crystal; theory; remark; result
orthorhombic GdAlO3 (110)/rhombohedral Ga2O3 (01-12) heterostructure; ML-r2SCAN+rVV10 with HSE06 band edges; 4f levels left out; valence band offset E_v(GdAlO3) − E_v(Ga2O3) -0.09 eV
Pnma ScAlO3(100) on I-42d ZnGeAs2(110); ML-r2SCAN+rVV10 with HSE06 band edges; -; valence band offset E_v(ScAlO3) − E_v(ZnGeAs2) -3.68 eV
rhombohedral NaLuS2 (10-14)/rhombohedral NaYS2 (10-14) heterostructure; ML-r2SCAN+rVV10 with HSE06 band edges; -; valence band offset E_v(NaLuS2) − E_v(NaYS2) 0.15 eV
orthorhombic CsS (101)/cubic Ge (110) heterostructure; ML-r2SCAN+rVV10 with HSE06 band edges; -; valence band offset E_v(CsS) − E_v(Ge) -1.51 eV